Machine-learning estimates for known or invented materials (not calculations).

Pm-3m YAg(100) on Pnma SrGd2O4(001) | ML-r2SCAN+rVV10 with HSE06 band edges (remark: this method failed a lab check; 4f levels left out) | E_c − E_F at the interface 0.77 eV
SrMg2Sb2(0001) with a titanium nitride (100) overlayer | ML-r2SCAN+rVV10 with HSE06 band edges (remark: this method failed a lab check) | E_c − E_F at the interface 0.47 eV
SrCr2(P2O7)2 (C2/c, monoclinic), for T = 300 K | ML-r2SCAN+U | lattice thermal conductivity κ_pure of isotopically pure material 2.80 W m⁻¹ K⁻¹
C11H14N4 (P21, monoclinic) | ML-DFT-r2SCAN | predicted E_gap 3.57 eV
YHTe (P-6m2, hexagonal), temperature: 300 | ML-DFT-r2SCAN | κ_L (avg., isotopically pure, 300 K, r2SCAN-BTE) 18.8 W m⁻¹ K⁻¹
fcc scandium, isolated As solute atom | ML-DFT-r2SCAN | solution energy relative to the elemental solute -2.41 eV
cesium tin iodide (P63/mmc, hexagonal), for T = 300 K | ML-r2SCAN+U+rVV10 | lattice thermal conductivity κ_pure of isotopically pure material 0.33 W m⁻¹ K⁻¹
PH4BF4 (Pnma, orthorhombic) | ML-r2SCAN+rVV10 | electron effective mass 1.18 m₀
amorphous SiO2/HfO2 stack with an oxide layer whose cations are 50% magnesium and 50% holmium | ML-DFT-r2SCAN (remark: a learned potential made the glass; this method failed a lab check; the HfO2 is largely crystalline) | threshold-voltage change (ΔV_TH) -0.335 V
interface of MgSTe (Te content 12.5%) with indium phosphide, (110) orientation, at the in-plane lattice constant of Ge | ML-HSE06 + spin-orbit coupling (remark: this method failed a lab check) | valence band lineup (MgS0.875Te0.125 measured from InP) -1.29 eV
film of Co3Mo on a-HfO2, with 7 interfacial O atoms per nm² | ML-DFT-r2SCAN (remark: a learned potential made the glass; this method failed a lab check) | effective work function (EWF) 5.03 eV
InVO4 (P2/c), (110) surface | ML-DFT-r2SCAN | specific surface energy 0.83 J/m^2
ordered Mg0.25Zn0.75VAsO5(0 1 0) slab (Cc, monoclinic), from the bulk band edges | ML-DFT-r2SCAN | VBM depth below vacuum 6.35 eV
gallium arsenide (100) on top of cesium chloride (100) | ML-r2SCAN+rVV10 with HSE06 band edges | valence band lineup (GaAs measured from CsCl) 3.36 eV
Sb (R-3m), dilute Ti solute | ML-r2SCAN+rVV10 | solution energy relative to the elemental solute 0.70 eV
Ca2HgO3 (Ibam, orthorhombic) | ML-DFT-r2SCAN | κ_L (avg., isotopically pure, 300 K, r2SCAN-BTE) 6.2 W m⁻¹ K⁻¹
magnesium(10-10)/1L-ZrS3 junction | ML-r2SCAN+rVV10 | work of separation without relaxation 2.45 J/m^2
amorphous Sr0.6Nd0.4O0.73N0.31 on 4H-SiC | ML-r2SCAN with hybrid band edges (remark: a learned potential made the glass; this method failed a lab check; 4f levels left out) | conduction band lineup (Sr0.6Nd0.4O0.73N0.31 measured from 4H-SiC) -0.81 eV
K2La2Ga9Ru4Pt (P1, triclinic) | ML-DFT-r2SCAN | predicted E_gap 0.00 eV
ScZrAgGa (F-43m, cubic), neutral Vac_Ag, Ag-rich limit | ML-r2SCAN+rVV10 | defect formation enthalpy ΔH_f 0.79 eV
In0.6875Ga0.3125As/AlAs on AlP0.4375Sb0.5625(001) | ML-HSE06 + spin-orbit coupling (remark: this method failed a lab check) | conduction band lineup (AlAs measured from In0.6875Ga0.3125As) 0.71 eV
amorphous Ge75Ga14In11 oxide | ML-r2SCAN+rVV10 (remark: a learned potential made the glass) | formation energy per atom -1.74 eV atom⁻¹
Na5Gd4Ge4O16Cl (I-4, tetragonal) | ML-r2SCAN, quasi-harmonic to first order | average linear CTE at 300 K (r2SCAN) 12.9 ppm/°C
Ca9La3Al5Ag24Pd6 (Cmmm, orthorhombic) | ML-DFT-r2SCAN | incompressibility 72 GPa
Pb4ZrGeO12 (Cmmm, orthorhombic) | ML-r2SCAN+rVV10 | incompressibility 174 GPa
Lu2Si3O3N4 (P-421m, tetragonal), neutral Vac_O, O-rich limit | ML-DFT-r2SCAN | defect formation enthalpy ΔH_f 6.01 eV
amorphous 93HfO2·7TeO2 | ML-r2SCAN+rVV10 (remark: a learned potential made the glass) | volumetric mass density 9.18 g/cc
BiB4(1 0 0) slab (Pnnm, orthorhombic) | ML-DFT-r2SCAN | WF 4.29 eV
film of crystalline IrW on a-Al2O3, with 2 interfacial O atoms per nm² | ML-DFT-r2SCAN (remark: a learned potential made the glass; this method failed a lab check) | effective work function (EWF) 4.86 eV
Sc8Al4Pb5Se2O4(0 0 1) slab (P1, triclinic) | ML-r2SCAN+rVV10 | WF 4.11 eV
BaSnSi3O9 (P-6c2, hexagonal), H_i, growth conditions giving the lowest defect formation energy | ML-r2SCAN with HSE06 band edges (remark: further charges may be stable) | defect formation enthalpy with the Fermi energy at midgap 0.94 eV
Au3Zn/zinc telluride (001) metal-semiconductor junction | ML-DFT-r2SCAN | interface energy 0.62 J/m^2